Approximate values from a learned model for known or invented materials:

[ML-r2SCAN+rVV10 with HSE06 band edges] CaBr2·6H2O (P321), Li on Ca's site, in the growth that favours it most (remark: further charges may be stable): energy of defect formation with the Fermi level at the gap centre = 0.42 eV
[ML-r²SCAN] As-Se-Ge-Te glass (27 at.% Se, 18 at.% Ge and 18 at.% Te, balance As) (remark: a learned potential made the glass): static relative permittivity εr = 14.4
[ML-r2SCANh] CaMgZr2O6 (calcium magnesium zirconium oxide) (Pmc2_1): static εr = 27.4
[ML-r2SCAN+U] Mn2NiTa2O8 (manganese nickel tantalum oxide) (C2/c) (remark: without LO-TO splitting): highest Γ-point phonon frequency = 825 cm^-1
[ML-r²SCAN] Ag2RhV2Se6 (P-1), (212) surface: surface energy = 0.32 J m⁻²
[an ML model of a dielectric-dependent hybrid + SOC] BaHf0.75Ti0.25O3/BaSnO3, strained to LaInO3 (001) (remark: this method failed a lab check): band offset VBM(first layer) − VBM(second layer) = 0.25 eV
[ML-r2SCAN+rVV10] Sr4As2Se (Fd-3m), at 300 K: κ_lat without phonon-isotope scattering = 2.60 W m-1 K-1
[ML-r2SCANh] Lu3Ga5O12 garnet (remark: without LO-TO splitting): highest Γ-point phonon frequency = 775 cm^-1
[ML-r²SCAN] Li6La3ZnF17 (lithium lanthanum zinc fluoride) (P2_1): shear modulus μ = 28.4 GPa
[ML-r2SCAN+rVV10] Ir(100) contact to 1L-PbI2: unrelaxed separation energy per unit area = 1.65 J m⁻²
[ML-r2SCAN+rVV10] zinc hafnium zirconium oxide glass (Hf/(Zn+Hf+Zr) = 0.32, Zr/(Zn+Hf+Zr) = 0.08) (remark: a learned potential made the glass): density ρ = 7.10 g/cc
[ML-r2SCAN+rVV10] LiCdGaS3 (lithium cadmium gallium sulfide) (Cc), (11-2) slab: surface energy = 0.63 J m⁻²
[ML-r2SCAN+rVV10] IGO glass (In:Ga = 67:33) (remark: a learned potential made the glass): density ρ = 6.41 g/cc
[ML-r²SCAN] Ba2IF7 (C2/c): CBM effective mass = 6.3 mₑ
[ML-HSE06] K3Ba2SrV3O12 (P4/mnc): predicted energy band gap = 4.92 eV
[ML-r2SCAN+rVV10] VCr2C2 (vanadium chromium carbide) (Cmcm): compression modulus = 222 GPa